Surrogate-model predictions

Mg on B's site next to Te on As's site in cubic BAs (space group F-43m) was studied in surrogate DFT-HSE06, where its binding energy ((Mg_B–Te_As)× formed from Mg_B′ + Te_As•, > 0 is attractive) equals 0.67 eV.
Within estimated DFT-HSE06, C on O's site next to Te on O's site in HfO2 (space group Pca21) (remark: shallow levels aren't counted) is found to have a (4+/2+) level relative to the valence band maximum of 2.67 eV.
Within ML-estimated DFT-HSE06, C migration by the interstitial mechanism in SnO (space group P4/nmm) (tetragonal, charge +2) is found to have a migration barrier of 1.13 eV.
Ga on P's site next to W on In's site in zinc-blende InP (space group F-43m) was studied in estimated DFT-HSE06 (remark: shallow levels aren't counted), where its (3+/2+) level relative to the valence band maximum equals 0.08 eV.